# Properties predicted by machine learning for real and hypothetical materials

MnFe3F10 (space group P1) / ML-HSE06 / estimated bandgap energy: 1.67 eV
IrPt4AlAs (space group P4/mmm) / ML-HSE06 / estimated bandgap energy: 0.00 eV
NbTlP3N7 (space group Pmn21) / ML-HSE06 / estimated bandgap energy: 2.44 eV
Cs3TlGe4Cl3F9 (space group No. 160) / ML-HSE06 / estimated bandgap energy: 4.18 eV
KHg2AlTe4 (space group No. 152) / ML-HSE06 / estimated bandgap energy: 1.73 eV
Cs2TeBr4Cl2 (space group I4/mmm) / ML-HSE06 / estimated bandgap energy: 2.65 eV
CsSr2Br5 (space group No. 63) / ML-HSE06 / estimated bandgap energy: 5.51 eV
LaGd2BiO6 (space group No. 2) / ML-HSE06 / estimated bandgap energy: 3.61 eV
Tl16CdS15 (space group Im-3m) / ML-HSE06 / estimated bandgap energy: 0.00 eV
ZnAlAsS (space group No. 24) / ML-G0W0 with spin-orbit coupling / estimated bandgap energy: 2.73 eV
ScCl3 (space group P63/mmc) / an ML model of an optimally tuned hybrid / estimated bandgap energy: 5.94 eV
Mg4SbTe2I (space group I-42m) / ML-HSE06 / estimated bandgap energy: 2.56 eV
sodium phosphide (Na3P) (space group No. 194) / ML-HSE06+D3 / estimated bandgap energy: 1.14 eV
ZnCoSb3Pd6 (space group No. 160) / ML-HSE06 / estimated bandgap energy: 0.00 eV
MgSc2TiS6 (space group No. 148) / ML-DD-r2SCANH with spin-orbit coupling / estimated bandgap energy: 1.89 eV
TlScO2 (space group No. 59) / ML-HSE06 / estimated bandgap energy: 0.75 eV